Approximate values from a learned model for possibly hypothetical materials (not calculations)

We ran ML-r²SCAN+rVV10 on C14H32B6 (space group P-1) and found that its distance to the next conduction band is 0.1 eV.